Machine-learning estimates, not calculations

{"compound": "zinc-blende GaP", "system": "vacant gallium site beside calcium substituting for gallium", "method": "estimated HSE06", "charge-neutral pair binding energy [eV]": 1.33}
{"compound": "α-quartz SiO2", "space_group": "P3221", "system": "sulfur on the oxygen site beside sodium at a silicon site", "method": "ML-estimated HSE06", "remark": "shallow levels aren't counted", "+1/-1 ionization level above the VBM [eV]": 2.74}
{"compound": "polar orthorhombic HfO2", "space_group": "Pca21", "system": "Re substituting for Hf paired with Sc replacing a Hf atom", "method": "ML-HSE06", "remark": "shallow levels aren't counted", "distance of the 0/-1 level below the conduction band [eV]": 2.01}
{"compound": "zinc-blende ZnS", "system": "interstitial Ru atoms in the +1 charge state", "method": "estimated r2SCAN", "migration energy [eV]": 0.71}
{"compound": "monoclinic ZrO2", "space_group": "P21/c", "system": "extra Cl atom between lattice sites directly beside one F atom in an interstitial position", "method": "surrogate HSE06", "binding energy (attraction positive) for Cl_i(-1) + F_i(-1) → Cl_i–F_i(-2) [eV]": 0.25}
{"compound": "wurtzite ZnO", "space_group": "P63mc", "system": "interstitial F next to interstitial vanadium (V, which isn't a vacancy)", "method": "ML-estimated HSE06 hybrid DFT", "remark": "shallow levels aren't counted", "ε(2+/+) − Ev [eV]": 1.68}
{"compound": "4H-SiC", "space_group": "P63mc", "system": "sulfur atom occupying a carbon site beside sulfur on the carbon site", "method": "ML-HSE06", "binding energy (positive if they attract) (S_C(0) + S_C(0) → S_C–S_C(0)) [eV]": 0.27}
{"compound": "anatase (TiO2)", "system": "Ni interstitial directly beside Mg at a site normally held by Ti", "method": "ML-predicted HSE06", "remark": "shallow levels aren't counted", "charge transition level (+2/0) below the conduction band minimum [eV]": 2.67}
{"compound": "β-Si3N4", "system": "P on N's site next to a vacancy of Si", "method": "ML-HSE06", "binding energy (positive if they attract) (P_N(0) + v_Si(0) → P_N–v_Si(0)) [eV]": 5.94}
{"compound": "β-Ga2O3", "system": "substitutional N on the O sublattice next to a N atom at an interstitial site", "method": "ML-estimated HSE06", "remark": "shallow levels aren't counted", "ε(+2/+1) above the valence band maximum [eV]": 1.41}
{"compound": "Hf0.5Zr0.5O2 in hafnia's polar orthorhombic form, with Hf and Zr in alternate (001) planes", "system": "Zr in place of one O atom beside a Ca atom occupying a Hf site", "method": "ML-HSE06", "energy lowering upon pairing, Ca_Hf(-2) + Zr_O(+2) → Ca_Hf–Zr_O(0) [eV]": 1.36}
{"compound": "zinc-blende BAs", "system": "diffusing Ni interstitials [+1]", "method": "ML-r2SCAN", "diffusion barrier [eV]": 1.23}
{"compound": "InGaZnO4", "space_group": "P2/m", "system": "Na on Ga's site next to Sn on Ga's site, an ordered alloy", "method": "estimated HSE06", "remark": "shallow levels aren't counted", "E(+1/0) − E_VBM [eV]": 0.45}
{"compound": "zinc-blende GaAs", "system": "Sn in place of one Ga atom beside Se replacing an As atom", "method": "ML-estimated HSE06", "charge-neutral pair binding energy [eV]": 0.16}
{"compound": "ZrSiO4", "space_group": "I41/amd", "system": "Br_O-Se_O complex", "method": "ML-predicted HSE06", "defect-pair binding energy for Br_O(+1) + Se_O(+3) → Br_O–Se_O(+4) [eV]": -0.29}
{"compound": "diamond", "system": "Pt at a site normally held by C as a nearest neighbour of an extra Cu atom between lattice sites", "method": "ML-estimated HSE06", "binding energy (positive if they attract) (Fermi level at mid-gap) [eV]": 2.33}